Surrogate-model predictions

Within ML-predicted r2SCAN+rVV10, MgB2 (0001) [P6/mmm]/Zr (0001) [P63/mmc] is found to have a work of separation (WoS) of 7 J/m². Within ML-predicted r2SCAN+rVV10, Fm-3m ScB12(100) on Fdd2 Ag2O3(010) (remark: this method failed a lab check: work of separation) is found to have a work of separation (WoS) of 6.9 J/m².